Formula  Symmetry  Case  Theory  Remark  Result
hexagonal Zr(0001)/InSe(0001) (P-6m2) interface  -  -  ML-r2SCAN+rVV10  this method failed a lab check  work of separation 2.15 J/m²
amorphous Si53B47 oxynitride with 21% N  -  -  ML-r2SCAN  a learned potential made the glass  static dielectric constant 4.18
Zn4Au  I4/m  (110)-oriented surface  an ML model of the study of adsorption in HSE06 (starting from r2SCAN's structures)  -  adsorption energy of CO by HSE06 -0.16 eV
interface of In0.6875Al0.0625Ga0.25As with In0.4375Ga0.5625As0.75Sb0.25 on a (001) InP substrate  -  -  ML-HSE06 + SOC  this method failed a lab check  hole barrier from the first layer into the second -0.29 eV
RaCa3Cd4O8  Pccn  -  ML-r2SCAN  -  formation energy -2.12 eV/atom
Tl2Mg3Te4  Ibam  Er on Mg's site, in the growth that favours it most  ML-r2SCAN with HSE06 band edges  further charges may be stable  formation energy with Fermi level in mid gap 0.70 eV
cubic LaPb3(110) contact on cubic SrS(100)  -  -  ML-r2SCAN+rVV10 with HSE06 band edges  this method failed a lab check  electron barrier 0.58 eV
amorphous GaSiTaON (17.4 at.% Ga, 17.4 at.% Si, 3 at.% Ta, 49.8 at.% O and 12.4 at.% N)  -  -  ML-r2SCAN  a learned potential made the glass  formation energy -2.28 eV/atom
amorphous silicon strontium oxide (Sr/(Si+Sr) = 0.44)  -  -  ML-HSE06  a learned potential made the glass  predicted gap with tail states 5.34 eV
Zr2CaS4  Cmcm  (130)-oriented surface  ML-r2SCAN+rVV10  -  surface energy 0.72 J/m2
In4Zn  C2/m  -  ML-r2SCAN  -  bulk modulus 43.7 GPa
Ti3SiC2 on β-Ga2O3(100)  -  -  ML-r2SCAN  -  interface energy -3.22 J/m²